Estimates for ideal, clean interfaces

Crystal & Method & Remark & Result \\
\hline
LaZn$_{5}$(0001) on top of Li$_{3}$P(0001) & ML-estimated r²SCAN+rVV10 & this method failed a lab check: work of separation & interface separation energy 1.15 J/m^2 \\
ZrMo$_{2}$(111) on top of IrSi(010) & ML-estimated r²SCAN+rVV10 & - & interface separation energy 4.85 J/m^2 \\
Im-3m Na(110) on C2/m TaAs2(20-1) & ML-estimated r²SCAN+rVV10 & - & interface separation energy 1.42 J/m^2 \\
NbSi$_{2}$(0001) on top of CuAu$_{3}$(111) & ML-estimated r²SCAN+rVV10 & - & interface separation energy 2.95 J/m^2 \\
Cu(110) on top of SrCO$_{3}$(101) & ML-estimated r²SCAN+rVV10 & this method failed a lab check: work of separation & interface separation energy 0.8 J/m^2 \\
monoclinic BiVO$_{4}$(010) on top of Sr$_{3}$BiN(100) & ML-estimated r²SCAN+rVV10 & - & interface separation energy 1.59 J/m^2 \\
RuAl(110) on Pd-ended PdCoO2(0001) (delafossite structure) & ML-estimated r²SCAN+rVV10 & this method has passed no lab check, and failed one on pairs that react & work of interfacial separation per unit area 4.95 J/m^2 \\
ZrS$_{2}$(0001) on top of BiF$_{3}$(100) & ML-estimated r²SCAN+rVV10 & - & interface separation energy 0.28 J/m^2 \\
Cu$_{3}$TaTe$_{4}$(110) on top of GaSb(110) & ML-estimated r²SCAN+rVV10 & - & interface separation energy 0.61 J/m^2 \\
TiSi$_{2}$(111) (Fddd) on top of β-Co(110) & ML-estimated r²SCAN+rVV10 & - & interface separation energy 3.93 J/m^2 \\
Ir$_{3}$Ge$_{7}$(110) on top of Cr(100) & ML-estimated r²SCAN+rVV10 & - & interface separation energy 3.1 J/m^2 \\
NbAs$_{2}$(001) on top of AgGaTe$_{2}$(101) & ML-estimated r²SCAN+rVV10 & this method failed a lab check: work of separation & interface separation energy 1.46 J/m^2 \\
Ir$_{3}$Ge$_{7}$(110) on top of Mo$_{5}$Si$_{3}$(101) & ML-estimated r²SCAN+rVV10 & - & interface separation energy 3.24 J/m^2 \\
Ca$_{3}$WO$_{6}$(10$\bar{1}$) on top of MgTe$_{2}$(110) & ML-estimated r²SCAN+rVV10 & - & interface separation energy 0.91 J/m^2 \\
I41/amd ZrSiO4(110) on I4/mmm Li2CN2(101) & ML-estimated r²SCAN+rVV10 & - & interface separation energy 0.71 J/m^2 \\
Ag(100) on top of Lu$_{2}$O$_{3}$(110) & ML-estimated r²SCAN+rVV10 & this method failed a lab check: work of separation & interface separation energy 0.96 J/m^2 \\
P21/c LaTaO4(100) on I4/mcm TlInSe2(110) & ML-estimated r²SCAN+rVV10 & - & interface separation energy 0.83 J/m^2 \\
Cu$_{3}$VSe$_{4}$(100) on top of tetragonal BaTiO$_{3}$(100) & ML-estimated r²SCAN+rVV10 & - & interface separation energy 0.97 J/m^2 \\
ScAl$_{3}$(110) on top of cubic C(110) & ML-estimated r²SCAN+rVV10 & this method failed a lab check: work of separation & interface separation energy 3.66 J/m^2 \\
TaO$_{2}$(110) on top of Al(111) & ML-estimated r²SCAN+rVV10 & - & interface separation energy 1.66 J/m^2 \\
ZrTe$_{2}$(0001) on top of MgPd(100) & ML-estimated r²SCAN+rVV10 & - & interface separation energy 1.3 J/m^2 \\
ZrB$_{12}$(100) on top of Tc(0001) & ML-estimated r²SCAN+rVV10 & - & interface separation energy 4.46 J/m^2 \\
TiAl(001) on top of AgScO$_{2}$(01$\bar{1}$2) & ML-estimated r²SCAN+rVV10 & this method failed a lab check: work of separation & interface separation energy 3.04 J/m^2 \\
SrWO$_{4}$(001) on top of MgS(100) & ML-estimated r²SCAN+rVV10 & - & interface separation energy 0.99 J/m^2 \\
CuAl$_{2}$(110) on top of FeNi$_{3}$(111) & ML-estimated r²SCAN+rVV10 & - & interface separation energy 4.1 J/m^2 \\
Zr$_{5}$Si$_{3}$(10$\bar{1}$0) on top of Ba$_{2}$SnO$_{4}$(001) & ML-estimated r²SCAN+rVV10 & this method failed a lab check: work of separation & interface separation energy 1.78 J/m^2 \\
K$_{2}$PtS$_{2}$(001) on top of Sr$_{3}$BiN(110) & ML-estimated r²SCAN+rVV10 & - & interface separation energy 0.97 J/m^2 \\
Fm-3m Co2FeAl(110) on P42/mnm MoO2(101) & ML-estimated r²SCAN+rVV10 & - & interface separation energy 2.24 J/m^2 \\
ZrNi$_{3}$(10$\bar{1}$0) on top of LaPd$_{3}$(111) & ML-estimated r²SCAN+rVV10 & - & interface separation energy 3.26 J/m^2 \\
Ti$_{6}$O(10$\bar{1}$0) on top of CuSe$_{2}$(010) & ML-estimated r²SCAN+rVV10 & - & interface separation energy 4.95 J/m^2 \\
P-43m Cu3TaS4(100) on R-3m NaYS2(10-14) & ML-estimated r²SCAN+rVV10 & - & interface separation energy 0.95 J/m^2 \\
Ni(001)/CaWO$_{4}$(112) interface & ML-estimated r²SCAN+rVV10 & this method failed a lab check: a work of adhesion's change between two substrates & work of interfacial separation per unit area 1.11 J/m^2 \\